At the ML-HSE06 + spin-orbit coupling level, the InP1−xSbx (x = 0.625)–InxGa1−xSb (x = 0.75) heterointerface, strained to GaSb (001) shows an estimated band gap of In0.75Ga0.25Sb of 0.160 eV.
At the ML-HSE06 + spin-orbit coupling level, the Ge–Si0.5Ge0.375Sn0.125 heterointerface, strained to Si (001) shows an estimated band gap of Si0.5Ge0.375Sn0.125 of 0.459 eV.
According to ML-HSE06 + spin-orbit coupling, the InxAl1−xP (x = 0.5625)–AlAs1−xPx (x = 0.875) heterointerface, strained to In0.5Al0.5As (001) has an estimated band gap of AlAs0.125P0.875 of 1.34 eV.
At the ML-HSE06 + spin-orbit coupling level, In0.5625Ga0.4375As/AlAs on InP(001) shows an estimated band gap of AlAs of 1.65 eV.
At the ML-HSE06 + spin-orbit coupling level, the Si1−xGex (x = 0.90625)–AlAs1−xPx (x = 0.625) heterointerface, strained to GaAs (001) shows an estimated band gap of AlAs0.375P0.625 of 1.86 eV.
At the ML-HSE06 + spin-orbit coupling level, the AlxGa1−xAs (x = 0.8125)–Al0.625Ga0.375As0.1875Sb0.8125 heterointerface, strained to InAs (001) shows an estimated band gap of Al0.625Ga0.375As0.1875Sb0.8125 of 1.31 eV.
At the ML-HSE06 + spin-orbit coupling level, the AlxGa1−xN (x = 0.1875)–CdxZn1−xO (x = 0.0625) heterointerface, strained to GaN (0001) shows an estimated band gap of Cd0.0625Zn0.9375O of 2.31 eV.
At the ML-HSE06 + spin-orbit coupling level, the InxAl1−xSb (x = 0.125)–InxAl1−xAs (x = 0.625) heterointerface, strained to InAs (001) shows an estimated band gap of In0.625Al0.375As of 0.83 eV.
According to ML-HSE06 + spin-orbit coupling, the InxGa1−xAs (x = 0.875)–Ge heterointerface, strained to AlAs0.4375Sb0.5625 (001) has an estimated band gap of Ge of 0.237 eV.
At the ML-HSE06 + spin-orbit coupling level, the In0.125Al0.5625Ga0.3125N–InxAl1−xN (x = 0.25) heterointerface, strained to GaN (0001) shows an estimated band gap of In0.25Al0.75N of 3.47 eV.
According to ML-HSE06 + spin-orbit coupling, GaAs0.875P0.125/ZnSe on InP(001) has an estimated band gap of ZnSe of 1.91 eV.
At the ML-HSE06 + spin-orbit coupling level, the In0.3125Al0.6875As0.75P0.25–AlAs1−xPx (x = 0.125) heterointerface, strained to AlAs0.0625P0.9375 (110) shows an estimated band gap of AlAs0.875P0.125 of 1.55 eV.
At the ML-HSE06 + spin-orbit coupling level, the InxGa1−xP (x = 0.5625)–In0.25Al0.75As0.625Sb0.375 heterointerface, strained to In0.75Al0.25As (001) shows an estimated band gap of In0.25Al0.75As0.625Sb0.375 of 1.48 eV.
According to ML-HSE06 + spin-orbit coupling, the GaSb–ZnxCd1−xS (x = 0.3125) heterointerface, strained to GaAs (001) has an estimated band gap of Zn0.3125Cd0.6875S of 2.30 eV.
At the ML-HSE06 + spin-orbit coupling level, the AlxGa1−xSb (x = 0.6875)–InxAl1−xSb (x = 0.0625) heterointerface, strained to In0.25Al0.75Sb (001) shows an estimated band gap of In0.0625Al0.9375Sb of 1.40 eV.
According to ML-HSE06 + spin-orbit coupling, the AlxGa1−xN (x = 0.0625)–In0.3125Al0.1875Ga0.5N heterointerface, strained to GaN (0001) has an estimated band gap of In0.3125Al0.1875Ga0.5N of 2.39 eV.
According to ML-HSE06 + spin-orbit coupling, the P–Si1−xGex (x = 0.8125) heterointerface, strained to GaAs (001) has an estimated band gap of Si0.1875Ge0.8125 of 0.87 eV.
According to ML-HSE06 + spin-orbit coupling, the CdSe1−xTex (x = 0.25)–In0.4375Ga0.5625As0.75Sb0.25 heterointerface, strained to AlSb (110) has an estimated band gap of In0.4375Ga0.5625As0.75Sb0.25 of 0.154 eV.
According to ML-HSE06 + spin-orbit coupling, the InxAl1−xAs (x = 0.5625)–Al0.375Ga0.625As0.25Sb0.75 heterointerface, strained to InAs0.5625P0.4375 (001) has an estimated band gap of Al0.375Ga0.625As0.25Sb0.75 of 1.06 eV.
According to ML-HSE06 + spin-orbit coupling, the In0.1875Ga0.8125As0.75Sb0.25–GaAs1−xSbx (x = 0.0625) heterointerface, strained to GaAs (110) has an estimated band gap of GaAs0.9375Sb0.0625 of 1.15 eV.
At the ML-HSE06 + spin-orbit coupling level, Si0.09375Ge0.90625/Si0.65625Ge0.34375 on Si(001) shows an estimated band gap of Si0.65625Ge0.34375 of 0.87 eV.
At the ML-HSE06 + spin-orbit coupling level, the AlSb–In0.6875Al0.3125As0.8125Sb0.1875 heterointerface, strained to In0.875Al0.125As (001) shows an estimated band gap of In0.6875Al0.3125As0.8125Sb0.1875 of 0.71 eV.
At the ML-HSE06 + spin-orbit coupling level, the ZnxMg1−xS (x = 0.3125)–AlxGa1−xAs (x = 0.0625) heterointerface, strained to GaAs (001) shows an estimated band gap of Al0.0625Ga0.9375As of 1.38 eV.
At the ML-HSE06 + spin-orbit coupling level, the Si1−xGex (x = 0.59375)–Ge heterointerface, strained to GaAs (001) shows an estimated band gap of Ge of 0.70 eV.